Machine-learning estimates for materials that may not exist.

ML-r2SCAN+U gives the neutral Na vacancy in NaNiO2 (sodium nickel oxide) (C2/m) (Na-rich) a defect formation enthalpy ΔH_f of 3.32 eV.
ML-DFT (r2SCAN) predicts that the neutral Ga vacancy in Sc-Pd-Ga compound Sc2Pd2Ga (C2/c) (Ga-rich) has a defect formation enthalpy ΔH_f of 2.38 eV.
ML-DFT (r2SCAN) predicts that a neutral Pt vacancy in Pt2Rh4Ga2B (I4/mmm) (Pt-rich) has a defect formation enthalpy ΔH_f of 1.49 eV.
ML-r2SCAN+rVV10 predicts that the neutral Se vacancy in Ga7AsSe20 (P3) (Se-rich) has a defect formation enthalpy ΔH_f of 0.74 eV.
ML-hybrid DFT (HSE06) gives the neutral O vacancy in LuNaSi2O6 (C2/c) (O-rich) a defect formation enthalpy ΔH_f of 5.86 eV.
ML-DFT (r2SCAN) predicts that the neutral Se vacancy in Cr6P3Se2S (C2/m) (Se-rich) has a defect formation enthalpy ΔH_f of 2.95 eV.
ML-DFT (r2SCAN) predicts that the neutral Ag vacancy in Ag3PS4 (I-42m) (Ag-rich) has a defect formation enthalpy ΔH_f of 0.54 eV.
ML-DFT (r2SCAN) predicts that a neutral Ta vacancy in Ca4Ta3Pd9 (Amm2) (Ta-rich) has a defect formation enthalpy ΔH_f of 1.66 eV.
ML-DFT (r2SCAN) gives the neutral C vacancy in Zr4NbC4 (zirconium niobium carbide) (I4/m) (C-rich) a defect formation enthalpy ΔH_f of 1.76 eV.
ML-DFT (r2SCAN) predicts that the neutral Sn vacancy in Sr-Ag-Sn compound SrAg2Sn2 (I4/mmm) (Sn-rich) has a defect formation enthalpy ΔH_f of 1.31 eV.
ML-DFT (r2SCAN) gives a neutral Cu vacancy in YMg14Cu (P-6m2) (Cu-rich) a defect formation enthalpy ΔH_f of 0.44 eV.
ML-r2SCAN+rVV10 gives the neutral Ca vacancy in Ca3Mg3CuHg2Se9 (P-1) (Ca-rich) a defect formation enthalpy ΔH_f of 6.24 eV.
ML-DFT (r2SCAN) predicts that the neutral O vacancy in Ho2PdO4 (holmium palladium oxide) (Cmce) (O-rich) has a defect formation enthalpy ΔH_f of 2.76 eV.
ML-DFT (r2SCAN) gives the neutral Si vacancy in LaPd2Si (lanthanum palladium silicide) (Cmcm) (Si-rich) a defect formation enthalpy ΔH_f of 2.14 eV.
ML-DFT (r2SCAN) gives the neutral O vacancy in Ba4Mn4Cd7NbO24 (R3) (O-rich) a defect formation enthalpy ΔH_f of 0.08 eV.
ML-DFT (r2SCAN) predicts that the neutral Zr vacancy in Zr-Mn-Bi compound ZrMnBi (F-43m) (Zr-rich) has a defect formation enthalpy ΔH_f of 0.95 eV.